Predictions of a model fitted to DFT for known or invented materials.

[ML-r²SCAN+U shifted to the HSE06 gap] Fr5FeSi2O8 (P1): estimated absorption onset energy minus bandgap = 0.502 eV
[ML-r²SCAN+rVV10] InSbS4 (P2/m), at 300 K: frequency ω at which the normalized cumulative κ_L reaches 50% = 50.1 1/cm